Machine-learning estimates, not calculations

surrogate HSE06 gives the Cu_Hf substitutional defect as a nearest neighbour of one Br atom in place of a host O atom in monoclinic HfO2 (remark: shallow levels aren't counted) a transition level below conduction band (+2/+1) of 4.73 eV.